- LuO(OH) (R3m): ML-DFT-r2SCAN static ε$_r$ 12
- triclinic TiZr$_3$Pb$_4$O$_{12}$ (P1): ML-DFT-r2SCAN static ε$_r$ 73
- hexagonal VYO$_3$ (P6$_3$cm): ML-r²SCAN+U, with PBEsol+U's ε∞ static ε$_r$ 17
- Li10Lu10O19 (P2): ML-DFT-r2SCAN static ε$_r$ 19